Values estimated by a neural network for materials that may not exist (not simulated directly).

[ML-RPBE] (111)-oriented Sc₂IrPt₃Sn₄ surface in P-4m2, no. 115: adsorption energy of O by RPBE = -0.6 eV
[ML-RPBE] (10-14)-oriented ordered Zr₀.₅Hf₀.₅Si surface in R-3m, no. 166: adsorption energy of H by RPBE = 0.0 eV
[ML-RPBE] (211)-oriented CaLaNi₄ surface in F-43m, no. 216: adsorption energy of H by RPBE = -0.8 eV
[ML-RPBE] (10-12)-oriented SrCuSn surface in P6₃/mmc, no. 194: adsorption energy of H by RPBE = -0.3 eV